## Ca2Au6Si [Fm-3m]
ML-r2SCAN results
estimated E_gap: 0.00 eV

## ZnSi2O5 [P21/c, #14]
ML-r2SCAN results
estimated E_gap: 4.68 eV

## Ca-Zn-Ga-Ni compound Ca3Zn3Ga5Ni2 [P6/mmm, #191]
ML-r2SCAN results
estimated E_gap: 0.00 eV

## chromium osmium carbide Cr3OsC2 [P-6m2, #187]
ML-r2SCAN results
estimated E_gap: 0.00 eV

## CaNiAs2 [Fmm2]
ML-r2SCAN results
estimated E_gap: 0.00 eV

## Mo4AsIr3O16F4 [Cmc21, #36]
ML-r²SCAN+U results
estimated E_gap: 0.71 eV

## scandium tungsten carbide Sc2WC3 [C2/m, #12]
ML-r2SCAN results
estimated E_gap: 0.00 eV

## ordered Na0.5Li0.5Ca3VN4 [P-3, #147]
ML-r2SCAN results
estimated E_gap: 2.38 eV

## Hf-Zr-Ti compound HfZrTi [P-6m2, #187]
ML-r2SCAN results
estimated E_gap: 0.00 eV

## Ca6P2NS [P4mm, #99]
ML-r2SCAN results
estimated E_gap: 0.00 eV

## Rb3BS3 [P21/c]
ML-r²SCAN+rVV10 results
estimated E_gap: 2.97 eV

## Zn-Fe-Al compound Zn6Fe2Al [Immm, #71]
ML-r2SCAN results
estimated E_gap: 0.00 eV

## bismuth nickel oxide Bi3NiO6 [P1, #1]
ML-r²SCAN+U+rVV10 results
estimated E_gap: 0.65 eV

## Cs4K2CrCo2F14 [P-1, #2]
ML-r²SCAN+U results
estimated E_gap: 2.33 eV

## Sr2Rh4SiBi3 [P-4m2]
ML-r2SCAN results
estimated E_gap: 0.00 eV

## SnWO4 [Pnna]
ML-r2SCAN results
estimated E_gap: 1.54 eV